ZnSc2VO6 [P1] | ML-r²SCAN+U and HSE06 | maximum TSM electromechanical coupling k² 19.1 %
Mg2MoCr [Fm-3m] | ML-r2SCAN | spin polarization at the Fermi level -10 %
Ba3ZnAs2O9 [P1] | ML-r2SCAN | IR intensity summed over all modes 7573 km/mol
Sb6Rh [I4/mmm] | ML-r2SCAN | ratio of bulk modulus to shear modulus 2.01